ML estimates for real and hypothetical materials (not calculations)

We ran ML-r²SCAN on SrCuFeAl5 (Imm2) and found that its bulk modulus B is 74 GPa.
We ran ML-r²SCAN on C<sub>2</sub>Ca<sub>2</sub>HfO<sub>9</sub>Sr (#15) and found that its bulk modulus B is 99 GPa.
We ran ML-r²SCAN on Hg<sub>2</sub>MgO<sub>2</sub> (#5) and found that its bulk modulus B is 57 GPa.
When AgMnZn<sub>6</sub> (#25) is calculated with ML-r²SCAN, the bulk modulus B is 95 GPa.
We ran ML-r²SCAN on Mg2ZrFeCu2 (P4/mmm) and found that its bulk modulus B is 84 GPa.
We ran ML-r²SCAN on Cu<sub>5</sub>LaPd<sub>7</sub> (#44) and found that its bulk modulus B is 148 GPa.
When AuMn<sub>4</sub>Ti<sub>5</sub> (#123) is calculated with ML-r²SCAN, the bulk modulus B is 110 GPa.
We ran ML-r²SCAN on CoHf<sub>2</sub>Ni<sub>6</sub> (#12) and found that its bulk modulus B is 198 GPa.
We ran ML-r²SCAN on Bi<sub>2</sub>NaO<sub>11</sub>Sb<sub>3</sub> (#201) and found that its bulk modulus B is 110 GPa.
We ran ML-r²SCAN on Ga<sub>4</sub>Mg<sub>3</sub>Pd<sub>4</sub> (#71) and found that its bulk modulus B is 100 GPa.
When Al<sub>2</sub>As<sub>7</sub>Ba<sub>2</sub>Ga<sub>5</sub>Si<sub>2</sub> (#82) is calculated with ML-r2SCAN+rVV10, the bulk modulus B is 62 GPa.
We ran ML-r²SCAN on Na<sub>5</sub>O<sub>16</sub>W<sub>4</sub>Y (#88) and found that its bulk modulus B is 51.2 GPa.
We ran ML-r²SCAN on As<sub>3</sub>Lu<sub>3</sub>MgTe (#217) and found that its bulk modulus B is 71 GPa.
When CaMnTe<sub>2</sub> (#164) is calculated with ML-r2SCAN+rVV10, the bulk modulus B is 47.3 GPa.
We ran ML-r²SCAN on In<sub>2</sub>Pd<sub>3</sub>Y (#194) and found that its bulk modulus B is 113 GPa.
When Ga<sub>3</sub>La<sub>2</sub>Rh (#8) is calculated with ML-r²SCAN, the bulk modulus B is 73 GPa.